{"compound": "Cd2MgF6 (cadmium magnesium fluoride)", "space_group": "Pnnm, #58", "method": "ML-r2SCAN and HSE06", "static dielectric constant": 5.98}
{"compound": "barium diselenide", "space_group": "C2/c, #15", "method": "ML-r2SCAN and r2SCAN+rVV10", "static dielectric constant": 11.2}
{"compound": "BaTh(PO4)2", "space_group": "C2/c, #15", "method": "ML-r²SCAN", "static dielectric constant": 12.6}
{"compound": "Ag2InAlSe4 (silver indium aluminum selenide)", "space_group": "I-4, #82", "method": "ML-r2SCAN and r2SCAN+rVV10", "static dielectric constant": 9.6}
{"compound": "SrSn2S5 (strontium tin sulfide)", "space_group": "Pccn, #56", "method": "ML-r2SCAN and r2SCAN+rVV10", "static dielectric constant": 12.6}
{"compound": "Ge3WO7", "space_group": "Cmcm", "method": "ML-r2SCAN+U, with HSE06's ε∞", "static dielectric constant": 29.8}
{"compound": "Hg2CdF6 (mercury cadmium fluoride)", "space_group": "Cmce, #64", "method": "ML-r²SCAN", "static dielectric constant": 10.0}
{"compound": "cesium zinc phosphate", "space_group": "P2_1/c, #14", "method": "ML-r²SCAN", "static dielectric constant": 6.7}
{"compound": "ferrobustamite (Ca5FeSi6O18)", "method": "ML-r2SCAN+U, with HSE06's ε∞", "static dielectric constant": 7.9}
{"compound": "MgMnTeO6", "space_group": "P4_2nm, #102", "method": "ML-r2SCAN+U and HSE06", "static dielectric constant": 11.9}
{"compound": "dibarium ferrite", "space_group": "C2/c, #15", "method": "ML-r2SCAN+U, with HSE06's ε∞", "static dielectric constant": 16.5}
{"compound": "BaSn2O5 (barium tin oxide)", "space_group": "P-1, #2", "method": "ML-r²SCAN", "static dielectric constant": 12.5}
{"compound": "Be2Zn2TeSe3", "space_group": "P2, #3", "method": "ML-r2SCAN and r2SCAN+rVV10", "static dielectric constant": 8.8}
{"compound": "Cs5Nb2Br4Cl9", "space_group": "P-1, #2", "method": "ML-r2SCAN and r2SCAN+rVV10", "static dielectric constant": 6.44}
{"compound": "Cd5Ga3Cu2SbS9", "space_group": "R3m", "method": "ML-r²SCAN", "static dielectric constant": 11.3}
{"compound": "RaPdO2", "space_group": "Cmcm", "method": "ML-HSE06", "static dielectric constant": 12.3}
{"compound": "Dy3PtS8", "space_group": "P1", "method": "ML-r²SCAN", "static dielectric constant": 18.2}
{"compound": "K2SrTa2O7 (potassium strontium tantalum oxide)", "space_group": "I4/mmm, #139", "method": "ML-r²SCAN", "static dielectric constant": 46.1}
{"compound": "ScSnTaO6", "space_group": "P212121", "method": "ML-HSE06", "static dielectric constant": 21.6}
{"compound": "Li4SnSe4 (lithium tin selenide)", "space_group": "Pnma, #62", "method": "ML-r2SCAN+rVV10", "static dielectric constant": 9.7}
{"compound": "RbNbO3", "space_group": "P21", "method": "ML-PBE0", "static dielectric constant": 18.6}
{"compound": "Lu4As2O9", "space_group": "P1", "method": "ML-r2SCANh", "static dielectric constant": 9.4}
{"compound": "Cs2Ga6Ge3S14", "space_group": "P-3m1, #164", "method": "ML-r2SCAN and r2SCAN+rVV10", "static dielectric constant": 8.8}
{"compound": "Ba3Mg3NbSbPtO13", "space_group": "P3m1, #156", "method": "ML-r²SCAN", "static dielectric constant": 17.1}